Machine-learning estimates, not calculations

{"formula": "trigonal BaSb₂O₆(101̄1) covered by cubic Cu₃Au(110)", "xc": "surrogate r²SCAN+rVV10", "remark": "this method failed a lab check: work of separation", "work of separation per unit area [J/m^2]": 1.36}
{"formula": "cubic Li₂S(111) covered by trigonal Ti₂O(011̄1)", "xc": "surrogate r²SCAN+rVV10", "remark": "this method failed a lab check: work of separation", "work of separation per unit area [J/m^2]": 0.7}
{"formula": "P6/mmm ZrB2(0001) on P-3m1 Ni2In3(10-10)", "xc": "surrogate r²SCAN+rVV10", "work of separation per unit area [J/m^2]": 3.52}
{"formula": "trigonal HfS₂(0001) covered by monoclinic MoTe₂(001)", "xc": "surrogate r²SCAN+rVV10", "remark": "this method failed a lab check: work of separation", "work of separation per unit area [J/m^2]": 0.3}